Estimates for ideal, clean interfaces

Ba<sub>3</sub>SnO (100) [Pm-3m] on an Ag<sub>2</sub>O<sub>3</sub> (010) [Fdd2] substrate / ML-estimated r2SCAN+rVV10 (remark: this method failed a lab check: work of separation) / work per unit area to separate the interface into two free surfaces: 4.8 J/m²
PbTe (100) [Fm-3m] on an Y<sub>2</sub>Ge<sub>2</sub>O<sub>7</sub> (001) [P4<sub>3</sub>2<sub>1</sub>2] substrate / ML-estimated r2SCAN+rVV10 / work per unit area to separate the interface into two free surfaces: 0.7 J/m²
PtGe (001) [Pnma] on a CsCuO (110) [Cmcm] substrate / ML-estimated r2SCAN+rVV10 (remark: this method failed a lab check: work of separation) / work per unit area to separate the interface into two free surfaces: 0.6 J/m²
BaAg<sub>5</sub> (10-10) [P6/mmm] on a K<sub>2</sub>PtS<sub>2</sub> (001) [Immm] substrate / ML-estimated r2SCAN+rVV10 (remark: this method failed a lab check: work of separation) / work per unit area to separate the interface into two free surfaces: 0.4 J/m²
Fe (110) [Im-3m] on a BeSe (100) [F-43m] substrate / ML-estimated r2SCAN+rVV10 (remark: this method failed a lab check: work of separation) / work per unit area to separate the interface into two free surfaces: 1.5 J/m²
Ni<sub>3</sub>Sn<sub>4</sub> (100) [C2/m] on a Ni (111) [Fm-3m] substrate / ML-estimated r2SCAN+rVV10 / work per unit area to separate the interface into two free surfaces: 3.1 J/m²
LaMg (100) [Pm-3m] on a ZrB<sub>2</sub> (11-20) [P6/mmm] substrate / ML-estimated r2SCAN+rVV10 / work per unit area to separate the interface into two free surfaces: 2.8 J/m²
TaSi<sub>2</sub> (0001) [P6<sub>4</sub>22] on a SrSnO<sub>3</sub> (010) [Pnma] substrate / ML-estimated r2SCAN+rVV10 (remark: this method failed a lab check: work of separation) / work per unit area to separate the interface into two free surfaces: 2.4 J/m²
LuPd (110) [Pm-3m] on a MnF<sub>2</sub> (110) [P4<sub>2</sub>/mnm] substrate / ML-estimated r2SCAN+rVV10 (remark: this method failed a lab check: work of separation) / work per unit area to separate the interface into two free surfaces: 1.8 J/m²
TiSi<sub>2</sub> (001) (C49 type) with a Pd (001) overlayer / ML-estimated r2SCAN+rVV10 (remark: this method has passed no lab check, and failed one on pairs that react) / reversible work per unit area to separate the interface into two free surfaces: 4.7 J/m²
Pm-3m PrHg(111) on P42/mnm MgF2(100) / ML-estimated r2SCAN+rVV10 (remark: this method failed a lab check: work of separation) / work per unit area to separate the interface into two free surfaces: 0.7 J/m²
La<sub>2</sub>O<sub>2</sub>Te (101) [I4/mmm] on a CaIn<sub>2</sub>P<sub>2</sub> (0001) [P6<sub>3</sub>/mmc] substrate / ML-estimated r2SCAN+rVV10 / work per unit area to separate the interface into two free surfaces: 0.8 J/m²